Properties predicted by machine learning for materials that may not exist (not first-principles results).

According to ML-r²SCAN, NaZrO(AsO4) (C2/c) has a hole density of states mass of 6.2 m_e.

According to ML-r²SCAN, NaMg4Sb3 (R-3m, No. 166) has a hole density of states mass of 1.23 m_e.

At the ML-r²SCAN+rVV10 level, C16H12N2O4S (P-1, No. 2) shows a hole density of states mass of 8.2 m_e.

At the ML-r²SCAN+rVV10 level, Ta3Cr4FeO15 (P-1) shows a hole density of states mass of 8.0 m_e.

According to ML-r²SCAN, Ca2Fe2O3S2 (I4/mmm, No. 139) has a hole density of states mass of 3.04 m_e.

At the ML-r²SCAN level, CaSi4O9 (P21, No. 4) shows a hole density of states mass of 9.3 m_e.

At the ML-r²SCAN+rVV10 level, KGa3Cl8 (P2/c, No. 13) shows a hole density of states mass of 7.8 m_e.

According to ML-r²SCAN+rVV10, MgGaS2Cl (P321, No. 150) has a hole density of states mass of 5.2 m_e.

According to ML-r²SCAN, Cd2Hf3S8 (C2/m, No. 12) has a hole density of states mass of 2.02 m_e.

At the ML-r²SCAN level, copper(II) phosphate (C2/c, No. 15) shows a hole density of states mass of 7.5 m_e.

According to ML-r²SCAN+rVV10, K8Ca4I12Br3Cl (Immm, No. 71) has a hole density of states mass of 3.18 m_e.

At the ML-r²SCAN+U level, MnBi2SnO6 (R3, No. 146) shows a hole density of states mass of 8.4 m_e.